{"compound": "MgAl2Si2O8(001) surface", "space_group": "Cmce", "system": "from the bulk band edges", "method": "ML-DFT-r2SCAN", "VBM depth below vacuum [eV]": 8.1}
{"compound": "SrBi2Se4 (strontium bismuth selenide)", "space_group": "Pnma", "system": "(001) slab, from the bulk band edges", "method": "ML-DFT-r2SCAN", "VBM depth below vacuum [eV]": 5.6}
{"compound": "Zn2NiWO6", "space_group": "I4/m", "system": "(101) surface, from the bulk band edges", "method": "ML-DFT-HSE06", "VBM depth below vacuum [eV]": 6.7}
{"compound": "SrCd(SO4)2(31-42) surface", "space_group": "R-3", "system": "from the bulk band edges", "method": "ML-DFT-HSE06", "VBM depth below vacuum [eV]": 9.0}
{"compound": "Sr3CoAgF9", "space_group": "P63/mmc", "system": "(11-20) surface, from the bulk band edges", "method": "ML-DFT-HSE06", "VBM depth below vacuum [eV]": 6.0}
{"compound": "Rb2Ag(SSnN)3(110) surface", "space_group": "P2_1/c", "system": "from the bulk band edges", "method": "ML-DFT-HSE06", "VBM depth below vacuum [eV]": 4.9}
{"compound": "MgCd2Se3", "space_group": "Imm2", "system": "(010) surface, from the bulk band edges", "method": "ML-r²SCAN+rVV10", "VBM depth below vacuum [eV]": 6.3}
{"compound": "Gd3NbSi3O11", "space_group": "Pbcn", "system": "(100) surface, from the bulk band edges", "method": "ML-DFT-HSE06", "VBM depth below vacuum [eV]": 4.2}
{"compound": "CsRbIn4Br6", "space_group": "Cmce", "system": "(100) surface, from the bulk band edges", "method": "ML-DFT-HSE06", "VBM depth below vacuum [eV]": 5.1}
{"compound": "MnGa2SeS3(102) surface", "space_group": "P1", "system": "from the bulk band edges", "method": "ML-DFT-r2SCAN", "VBM depth below vacuum [eV]": 6.5}
{"compound": "Ba2Ni(PO4)2(010) surface", "space_group": "Amm2", "system": "from the bulk band edges", "method": "ML-DFT-HSE06", "VBM depth below vacuum [eV]": 6.4}
{"compound": "InTaO4", "space_group": "Pbcn", "system": "(110) surface, from the bulk band edges", "method": "ML-DFT-r2SCAN", "VBM depth below vacuum [eV]": 7.5}